# Estimates from a network trained on simulations (not calculations)

Q: What does ML-r²SCAN+rVV10 and PBEsol+U give for LaNaSeS (space group R3m)?
A: The ε(0) is 14.